Calculated results with some random noise added

rhombohedral LiO3Ta [#161], diffusion of interstitial tungsten, charge state +6
functional: approximate HSE06 hybrid DFT
remark: In r2SCAN a form with the displaced host atom further from the guest, or the host further rearranged, lies up to 0.2 eV below the lowest compact form; In r2SCAN the search met a form with two or more host atoms on other elements' sites, 3.4 eV under the path's top; The lowest form's or the saddle's largest moves, in the smaller cell and then in HSE06, add up to over 0.8 Å, so HSE06's value is less sure
ΔEm for 3D migration: 4.7 eV

hexagonal La2O3 [#164], O_i–O_i center
functional: approximate HSE06 hybrid DFT
binding energy Eb ((O_i-O_i)²⁻ formed from O_i²⁻ + O_i⁰, > 0 is attractive): -0.3 eV